Learned estimates of DFT results for materials that may not exist:

Compound	Symmetry	Case	Functional	Remark	Result
tetragonal MgIn2SnP4	#121	Sn-site Ni (NiSn)	ML-r²SCAN+rVV10 with HSE06 band edges	further charges may be stable	E(0/-) - E_VBM 0.64 eV
amorphous Cu-Ni-Zr (16 at.% Ni and 14 at.% Zr, balance Cu)	-	-	ML-r2SCAN	a learned potential made the glass; the modulus is about 15% above a fully relaxed glass's	tensile modulus 98 GPa
gadolinium hexaboride on top of AlGaSb2 (110)	-	-	ML-r2SCAN	-	interfacial energy per unit area (γ_int) 0.93 J m-2
amorphous SiScYTiON (17 at.% Si, 14.2 at.% Sc, 4.4 at.% Y, 4 at.% Ti, 41.7 at.% O and 18.7 at.% N)	-	-	ML-r2SCAN	a learned potential made the glass	formation energy per atom (ΔEf) -2.67 eV atom⁻¹
trigonal LiHf3Sc3N5	#157	-	ML-HSE06	-	formation energy -1.60 eV atom⁻¹
hexagonal InOsGe	#189	-	ML-r2SCAN	-	electrical resistivity at 300 K 60 μΩ cm
ZnCdSe (68.75% Zn)–Zn0.3125Cd0.5625Mg0.125S heterointerface, (001) orientation, at the in-plane lattice constant of Zn0.875Cd0.125Se	-	-	ML-HSE06 + SOC	this method failed a lab check	conduction band discontinuity ΔEc (positive if higher in Zn0.3125Cd0.5625Mg0.125S) -0.05 eV
RuIn31P32	Cmm2	neutral Ru vacancy, Ru-rich	ML-r2SCAN	-	ΔEf 1.58 eV
Ba2IrNbO6	Fm-3m	K on Ba's site	an ML model of the study of a defect (r²SCAN, against HSE06's band edges)	further charges may be stable	defect formation energy (DFE) with EF at the center of the band gap, under defect-favoring growth conditions -0.71 eV
amorphous aluminum hafnium strontium zirconium oxide (Al0.65Hf0.18Sr0.11Zr0.06O1.565)	-	-	ML-r²SCAN with HSE06's shift	a learned potential made the glass; this method failed a lab check	predicted optical band gap (Tauc) 5.74 eV
orthorhombic La2Mg4PdAu	#38	neutral Au-site vacancy (VAu), Au-rich limit	ML-r2SCAN	-	ΔEf 2.48 eV
orthorhombic Ca3Zr2O7	#63	-	ML-HSE06	-	high-frequency dielectric constant 3.78
Ca3La3YS8	R-3m	-	ML-r²SCAN+rVV10	-	predicted VBM–CBM gap 0.00 eV
yttrium orthosilicate (001) (X2 oxyorthosilicate structure)/cobalt aluminide (110) interface	-	-	ML-r²SCAN+rVV10	this method failed a lab check	W_sep 1.09 J m-2
barium tungstate (001) (scheelite structure)/potassium (110) interface	-	-	ML-r²SCAN+rVV10	this method failed a lab check	W_sep 0.30 J m-2
(112) orthorhombic Hf4BN3 surface	#63	-	ML-r2SCAN	-	γ_surf 2.09 J m-2